Predictions of a model fitted to DFT

ML-r²SCAN predicts that Cu as a dilute alloying solute in cubic iridium (space group Fm3̄m) has a heat of solution from its element of 0.48 eV.
an ML model of the study of adsorption in HSE06 (starting from r²SCAN's structures) predicts that the (011̄2) surface plane of rhombohedral Fe₃Co₄ (space group R3̄m) has an adsorption energy of OH by HSE06 of -0.66 eV.
ML-r²SCAN gives the (114) surface plane of tetragonal LaSnSe (space group I4/mmm) a surface energy of 0.62 J/m2.
ML-r²SCAN gives a crystalline Al₃Mo/zirconia stack (remark: a learned potential made the glass; this method failed a lab check) an effective work function of 3.69 eV.
ML-r²SCAN gives amorphous In–Y–O–N (33.6 at.% In, 11.8 at.% Y, 27.3 at.% O and 27.3 at.% N) (remark: a learned potential made the glass) a static dielectric constant of 19.7.
ML-r²SCAN+rVV10 with HSE06 band edges gives the tetragonal diiron boride (001)/tetragonal lanthanum oxychloride (001) interface, lattice match 2 (remark: this method failed a lab check) an electron barrier of 1.81 eV.
ML-r²SCAN with HSE06 band edges predicts that Na on S's site in NaCuPaS3 (space group Cmcm) (in the growth that favours it most) (remark: further charges may be stable) has a formation energy with Fermi level in mid gap of 2.47 eV.
ML-r²SCAN+D4 predicts that Y3InC3 (space group P4/mmm) has a shear modulus of 58 GPa.
ML-r²SCAN+U predicts that Ca2TiTeO6 (space group Fm-3m) has a mean electron mass of 0.91 m_e.
ML-r²SCAN+rVV10 predicts that rhombohedral CdAlAsSe (space group R3m) (T/K = 300) has an isotopically pure lattice thermal conductivity of 11.1 W/(m K).
ML-r²SCAN with HSE06 band edges gives the interface between LaRh₂ and boron arsenide (001) (remark: this method failed a lab check) an electron barrier of 1.29 eV.
ML-r²SCAN+rVV10 predicts that rhombohedral Sn₄TeSe₂O (space group R32) has a bulk modulus of 33.0 GPa.
ML-r²SCAN gives rhombohedral MgAgI₃ (space group R3̄) a shear modulus of 8.0 GPa.
ML-r²SCAN predicts that crystalline MoTiC2 on amorphous Al2O3 with 4.5 O/nm² between them (remark: a learned potential made the glass; this method failed a lab check) has an effective work function of 4.24 eV.
ML-HSE06 + SOC gives an Al₀.₈₇₅Ga₀.₁₂₅Sb/Zn₀.₄₃₇₅Mg₀.₅₆₂₅S₀.₄₃₇₅Se₀.₅₆₂₅ heterostructure grown on InP(001) (remark: this method failed a lab check) a hole barrier from the first layer into the second of 2.10 eV.
ML-r²SCAN gives RbLiN2H4S2O6 (space group P-1) an energy of formation of -1.22 eV/atom.
ML-r²SCAN+rVV10 predicts that a rhombohedral Bi₂GeTe₄ (0001)/orthorhombic ruthenium diantimonide (110) junction, lattice match 2 (remark: this method failed a lab check) has a work of separation of 0.47 J/m².
ML-r²SCAN predicts that monoclinic AgAlTi₂O₆ (space group P2₁/m) has an energy of formation of -2.79 eV/atom.
ML-r²SCAN+rVV10 gives the (100) surface of Ag2GeTeSe2 (space group Cmc21) an ionization energy of 5.37 eV.
ML-HSE06 predicts that tetragonal Ba₂YZn₆S₉ (space group P4/mmm) has an estimated band gap of 0.00 eV.
ML-r²SCAN gives tetragonal Mg₄SnAs (space group P4/mmm) a bulk modulus of 49.8 GPa.
ML-r²SCAN predicts that KLi3SiS4 (space group P-1) (at 300 K) has an isotopically pure lattice thermal conductivity of 1.09 W/(m K).
ML-r²SCAN predicts that the (001) surface plane of orthorhombic Li₆HfRhO₇ (space group Immm) has a surface energy of 0.83 J/m2.
ML-r²SCAN+rVV10 predicts that a hexagonal Ti₂AlC (0001)/orthorhombic cobalt monoboride (210) junction, lattice match 2 (remark: this method failed a lab check) has a work of separation of 5.25 J/m².
ML-r²SCAN predicts that MgSi2C2 (space group P-6m2) (at 300 K) has an isotopically pure lattice thermal conductivity of 51 W/(m K).
ML-r²SCAN with hybrid band edges predicts that Ge₀.₈Al₀.₂O₁.₉/In₂AsP (remark: a learned potential made the glass; this method failed a lab check) has an electron barrier of 2.07 eV.
ML-r²SCAN with hybrid band edges gives amorphous Al0.7In0.3O1.5 on monolayer WSe2 (remark: a learned potential made the glass; this method failed a lab check) an electron barrier of -0.16 eV.
ML-r²SCAN predicts that the (100) surface of Ta3Ge (space group P42/n) has a work function of 3.98 eV.
ML-r²SCAN+rVV10 gives a FeB-type zirconium monogermanide (001)/4H silicon carbide (0001)A junction (remark: this method failed a lab check) a work of separation of 3.21 J/m².
ML-r²SCAN with HSE06 band edges predicts that O_P in cubic gallium phosphide (space group F4̄3m) (remark: further charges may be stable) has a transition level above valence band (0/-1) of 1.58 eV.
ML-r²SCAN with hybrid band edges gives amorphous Zn0.9Hf0.1O1.1 on GaN (remark: a learned potential made the glass; this method failed a lab check) an electron barrier of -0.42 eV.
ML-r²SCAN predicts that the (331) surface of SnIrIn2 (space group Fm-3m) has a work function of 4.24 eV.